Learned estimates of DFT results for real and hypothetical materials.

[ML-HSE06] monoclinic CaVAg6AsF5 (space group Pc): predicted band gap E_g = 0.00 eV
[ML-HSE06] As(SeO3)F (space group P21/m): predicted band gap E_g = 4.98 eV
[ML-GW (G0W0 from HSE06)] InAl4Sb5 (space group I-4): predicted band gap E_g = 1.97 eV
[an ML model of an optimally tuned hybrid with spin-orbit coupling] NaGe2N3 (space group Cmc21): predicted band gap E_g = 4.45 eV
[ML-G0W0 with spin-orbit coupling] trigonal Sr7Mg4Cd13As16 (space group P3m1): predicted band gap E_g = 0.92 eV
[ML-G0W0 with spin-orbit coupling] monoclinic Ag2Hg2GeS5 (space group C2): predicted band gap E_g = 1.08 eV
[ML-HSE06] Li4ScSbO6 (space group C2): predicted band gap E_g = 5.70 eV
[ML-HSE06] (NH4)2SrMg(CN)6 (space group P21/c): predicted band gap E_g = 6.11 eV
[ML-HSE06] monoclinic Sr3Ca5Mn7FeZn24 (space group Cm): predicted band gap E_g = 0.00 eV
[ML-HSE06] Li2TbYTe4 (space group Cm) (remark: 4f levels left out): predicted band gap E_g = 1.43 eV
[ML-HSE06] cubic HfW2O8 (space group P2_13): predicted band gap E_g = 5.55 eV
[ML-HSE06] C3H6AuIN2S (space group P21/c): predicted band gap E_g = 3.62 eV
[ML-GW (G0W0 from r²SCAN)] tetragonal CuBe2GaTe4 (space group I-4): predicted band gap E_g = 1.70 eV
[ML-HSE06+D3] tetragonal Cu2GaAlS4 (space group I-4): predicted band gap E_g = 2.75 eV
[ML-HSE06] CoNiCrO4 (space group Imma): predicted band gap E_g = 2.86 eV
[ML-HSE06] triclinic ZnGeF4 (space group P-1): predicted band gap E_g = 5.26 eV
[ML-HSE06] hexagonal HgMgTe2 (space group P6_3): predicted band gap E_g = 1.54 eV
[ML-HSE06+D3] Be2MnO3 (space group Cmc21): predicted band gap E_g = 4.80 eV
[ML-HSE06] monoclinic La4Sb2PS (space group P2/m): predicted band gap E_g = 0.00 eV
[ML-HSE06] rhombohedral Na3Sn2BrF6 (space group R-3c): predicted band gap E_g = 4.09 eV
[ML-HSE06] La14Ge2Te3Se5S4 (space group I-42d): predicted band gap E_g = 0.00 eV
[ML-HSE06] hexagonal InTa4S8 (space group P6_3/mmc): predicted band gap E_g = 0.00 eV
[ML-DD-RSH-CAM with spin-orbit coupling] orthorhombic RbAlSe2 (space group Fddd): predicted band gap E_g = 4.85 eV
[ML-HSE06] cubic Ni2V2O7 (space group Fd-3m): predicted band gap E_g = 2.07 eV
[ML-G0W0 with spin-orbit coupling] tetragonal MgZn2CdS4 (space group I-42m): predicted band gap E_g = 3.68 eV
[ML-HSE06] Ba2Ga4Si5O18 (space group Cccm): predicted band gap E_g = 6.05 eV
[ML-evGW0] orthorhombic LiMg2InGaTe4P (space group Pmm2): predicted band gap E_g = 2.32 eV
[ML-HSE06] monoclinic CuAuS2ClO (space group Cm): predicted band gap E_g = 0.81 eV
[ML-HSE06] C8H16N2O2Cr2 (space group P21/m): predicted band gap E_g = 4.37 eV
[ML-HSE06] rhombohedral CdAl2O4 (space group R3m): predicted band gap E_g = 3.64 eV
[ML-HSE06] orthorhombic Ba3Cd2In3 (space group Cmcm): predicted band gap E_g = 0.00 eV
[ML-HSE06] tetragonal BaAg2HgBi2TeAs (space group P4/nmm): predicted band gap E_g = 0.00 eV